# Properties predicted by machine learning for real and hypothetical materials

Ni$_2$Se$_3$ (nickel selenide) (P$\bar{3}$1c, trigonal) by ML-r2SCAN → formation enthalpy -0.31 eV/atom